Surrogate-model predictions

1. hexagonal BN (P6_3/mmc), interstitial Ru (Ru_i) diffusion, charge state +2: estimated r²SCAN migration barrier 0.69 eV
2. HfZrO4 (Pc), defect pair of an Ag-on-Zr substitution and a Ba-on-Hf substitution, atomically ordered alloy: ML-estimated HSE06 (remark: shallow levels aren't counted) ε(+/0) − Ev 0.57 eV
3. monoclinic HfO2, defect pair of an As-on-O substitution and a La-on-Hf substitution: estimated HSE06 E_bind ((As_O-La_Hf)⁺ from As_O²⁺ + La_Hf⁻, isolated defects minus complex) 1.07 eV
4. 2H-WS2 (P6_3/mmc), defect pair of Be at an interstitial site and Cr at an interstitial site: estimated HSE06 E_bind ((Be_i-Cr_i)⁺ from Be_i⁰ + Cr_i⁺, isolated defects minus complex) 0.7 eV
5. ZnO, interstitial N (N_i) diffusion, charge state -1: ML-r²SCAN migration barrier 1.59 eV
6. garnet Y3Al5O12 (Ia-3d), interstitial S (S_i) diffusion, charge state -2: ML-r²SCAN migration barrier 1.19 eV
7. 3C-SiC, defect pair of a Cl-on-Si substitution and Cl at an interstitial site: ML-HSE06 E_bind ((Cl_Si-Cl_i)⁺ from Cl_Si⁰ + Cl_i⁺, isolated defects minus complex) 2.05 eV
8. CuAu-I ordered InGaAs2 (P-4m2), Sr on Ga's site next to a vacancy of Ga, an ordered alloy: surrogate HSE06 E_bind (EF = Ev + Eg/2, isolated defects minus complex) 0.65 eV
9. monoclinic ZrO2, defect pair of a Sr-on-Zr substitution and an O self-interstitial: surrogate HSE06 E_bind (neutral defects, isolated defects minus complex) 1.5 eV
10. Si, defect pair of a La substitutional and a Pd substitutional: ML-predicted HSE06 E_bind (neutral defects, isolated defects minus complex) 1.4 eV
11. anatase TiO2 (I4_1/amd), defect pair of a S-on-O substitution and a Si-on-Ti substitution: surrogate HSE06 (remark: shallow levels aren't counted) ε(8+/6+) − Ev 1.17 eV
12. argutite (GeO2), defect pair of a Si-on-Ge substitution and a W-on-Ge substitution: ML-estimated HSE06 E_bind ((Si_Ge-W_Ge)²⁺ from Si_Ge⁰ + W_Ge²⁺, isolated defects minus complex) 0.14 eV